Estimates from a network trained on simulations for possibly hypothetical materials:

We ran ML-r2SCAN meta-GGA on BaNiSi2 (space group Cmcm) (remark: without LO-TO splitting) and found that its highest zone-center phonon frequency is 357 cm⁻¹.
When Gd2NiRuO6 (space group P21/c) is calculated with ML-r²SCAN+U (remark: without LO-TO splitting), the highest zone-center phonon frequency is 655 cm⁻¹.
When InSnO(BO3) (space group Pnma) is calculated with ML-r²SCAN+U (remark: without LO-TO splitting), the highest zone-center phonon frequency is 1312 cm⁻¹.
We ran ML-r²SCAN+rVV10 on Cs3InGaAgTe8 (space group P-42m) (remark: without LO-TO splitting) and found that its highest zone-center phonon frequency is 205 cm⁻¹.